These calculated values have been blurred a little, so none is exact

## monoclinic hafnium oxide (No. 14), Al-Li pair (Al_Hf–Li_i)
approximate HSE06 results
remark: some electrons of Al_Hf–Li_i(-1) may be the host's own
binding energy (positive if they attract) (Al_Hf(-1) + Li_i(0) → Al_Hf–Li_i(-1)): 1.12 eV